InMnSi (No. 139) / ML-DFT-r2SCAN (remark: without LO-TO splitting) / highest Γ-point phonon frequency 353 cm-1
BN (P63mc), N vacancy / ML-PBE0 (remark: further charges may be stable) / (0/1-) CTL above the VBM 4.5 eV
InP (P63mc), (10-13) surface / ML-DFT-r2SCAN / surface formation energy 0.8 J/m^2
CuLi2PSe4 (No. 82) / ML-DFT-HSE06 / estimated VBM–CBM gap 2.3 eV
LaC2 on top of GaN (10-10) / ML-r²SCAN with HSE06 band edges (remark: this method failed a lab check) / barrier height Φ_Bn 0.9 eV
V64SnSi31C32 (P-6m2) / ML-DFT-r2SCAN / estimated VBM–CBM gap 0.0 eV
amorphous (In2O3)0.322(GeO2)0.356(ZnO)0.274(Al2O3)0.048 / ML-r²SCAN+rVV10 (remark: a learned potential made the glass) / mass density 5.8 g/cm3
AcTe2S homobilayer / ML-r²SCAN+rVV10 (remark: this method failed a lab check) / W_sep 0.37 J/m^2
LaSbSe (No. 12) / ML-r²SCAN+rVV10 / K_0 64 GPa
amorphous Y36Ni17N17H30 (at.%, ρ = 1.753 g/cm³) / ML-DFT-r2SCAN (remark: a learned potential made the glass) / total dielectric constant (electronic + ionic) 14
Ag (Fm-3m), dilute Sn solute / ML-DFT-r2SCAN / solution energy relative to the elemental solute 0.0 eV
La2O4Sr (No. 63) / ML-PBE0 / estimated VBM–CBM gap 5.0 eV